Estimated by a model fitted to DFT

LaAlO3(10−10) covered by Ni(001) by ML-estimated r2SCAN+rVV10 (remark: this method failed a lab check: a work of adhesion's change between two substrates) -> work of separation 1.54 J/m²